Q: What does ML-hybrid DFT (HSE06) give for triclinic NaHgZn2AlS5 (P1, no. 1)?
A: The predicted direct gap E_g^dir is 2.91 eV.

Task: estimate the ML-DFT (r2SCAN) result for rhombohedral ZnSnO3 (R-3, no. 148).
Answer: highest long-wavelength LO phonon frequency ω_LO 658 cm-1

Task: estimate the ML-DFT (r2SCAN) result for monoclinic Na2HgF4 (P21/c, no. 14).
Answer: predicted band gap volume deformation potential 0.21 eV

Q: What does ML-DFT (r2SCAN) give for La3Zn3Co2Cu3 (I-43m)?
A: The charge-current spin polarization P_j is 24 %.